Values estimated by a neural network for real and hypothetical materials (not calculations)

Crystal & Space group & System & Method & Remark & Result \\
\hline
SrAl2As2O7 & R-3 & - & ML-r²SCAN & - & estimated VBM–CBM gap 4.74 eV \\
Cd1 Cl6 Cr1 K1 & P4$_2$/mbc & - & ML-r²SCAN+U+rVV10 & - & hole mass 7.3 m_0 \\
NbPt$_2$ in contact with H-terminated diamond(100) & - & - & ML-r²SCAN with HSE06 band edges & this method failed a lab check & electron barrier height 4.86 eV \\
KGd2Bi20Cu12O24Se10 & Pmm2 & (001) surface & an ML model of the study of adsorption in HSE06+D4 (starting from r²SCAN's structures) & - & E$_{ads}$(H) from HSE06+D4 -0.13 eV \\
O6 Pb2 Si1 Zr1 & P4mm & (101) surface & ML-r²SCAN+rVV10 & - & specific surface energy 1.03 J/m2 \\
Zn2CrMn3 & F-43m & - & ML-r²SCAN & - & Drude plasma frequency 3.38 eV \\
Gd5MgZnPt3 & P4/mmm & - & ML-r²SCAN & - & shear modulus μ 30.7 GPa \\
barium fluoride (BaF$_2$) & Fm-3m & Hf on the Ba site & ML-HSE & further charges may be stable & (+1/0) charge transition level above the VBM 7.27 eV \\